Machine-learning estimates, not calculations

formula  theory  remark  interfacial work of separation [J/m²]
Pm-3n V3Si(111) on P63/mmc Ta2GaC(0001)  estimated r2SCAN+rVV10  -  4.5
Cmcm InBr(110) on P212121 Ag2SiO3(010)  estimated r2SCAN+rVV10  -  1
P4/mbm RbAlF4(001) on a Pcca BiGaO3(100) substrate  estimated r2SCAN+rVV10  -  0.4
P63/mmc Ti3AlC2(0001) on a Fd-3m HfW2(111) substrate  estimated r2SCAN+rVV10  -  5.6
R-3c Al2O3(01-12) on a P3121 AlAsO4(01-12) substrate  estimated r2SCAN+rVV10  -  1.7
Al(001) on V-ended V3Si(111) (A15 structure)  estimated r2SCAN+rVV10  this method has passed no lab check, and failed one on pairs that react  3.6
I4/mcm Co2B(101) on a Pmmn RuB2(110) substrate  estimated r2SCAN+rVV10  -  4.2
P-6m2 TaN(11-20) on Pnnm NiSb2(010)  estimated r2SCAN+rVV10  -  2.5
Pmmn Cu3Al(001) on Fm-3m Pt(111)  estimated r2SCAN+rVV10  -  4.1
P6/mmm LaGa2(10-12) on a P-4m2 AlInAs2(001) [zincblende (100)] substrate  estimated r2SCAN+rVV10  this method failed a lab check: work of separation  1.9
P4/mmm TiAlN2(001) [rock salt (100)] on a Fm-3m Co2MnGa(111) substrate  estimated r2SCAN+rVV10  -  3.6
Ga(010) on CdF2(110) (fluorite structure)  estimated r2SCAN+rVV10  this method failed a lab check: a work of adhesion's change between two substrates  1.1